Predictions of a model fitted to DFT.

crystal, space group, method, estimated band gap [eV]
YAl₃Ge₃, #194, ML-r2SCAN, 0.00
Ca3O2Cl2, I213, ML-r2SCAN+rVV10, 4.84
ScPd₅Zn₄, #6, ML-r2SCAN, 0.00
Ca₃Cu₄As₄Se₂, #139, ML-r2SCAN, 0.00
Sc₈C₃N, #166, ML-r2SCAN, 0.00
Ba₂BiSb₂, #71, ML-r2SCAN+rVV10, 0.00
Y₃PtAu₂, #123, ML-r2SCAN, 0.00
K₃MgBr₅, #140, ML-r2SCAN, 4.52